Estimates for ideal, clean interfaces

{"formula": "film of tetragonal PaAs₂(001) on tetragonal PbClF(001)", "xc": "ML-r²SCAN+rVV10", "remark": "this method failed a lab check: work of separation", "work of separation [J m⁻²]": 0.97}
{"formula": "Imm2 SrSi6N8(100) on I4/mmm Na4OI2(001)", "xc": "ML-r²SCAN+rVV10", "work of separation [J m⁻²]": 0.54}